Surrogate-model predictions

m-HfO2, substitutional In on the Hf site next to N at an interstitial site / ML-HSE06 / neutral binding energy: 2.53 eV
4H-SiC, 1NN complex of Mg at a site normally held by Si with the I-on-Si substitution / ML-HSE06 / binding energy (positive if they attract) (Fermi level at mid-gap): 1.95 eV